Estimated by a model fitted to DFT

[ML-r2SCAN+rVV10] Sb2S3(100)/GdScO3(100) interface: interface separation energy = 0.68 J m-2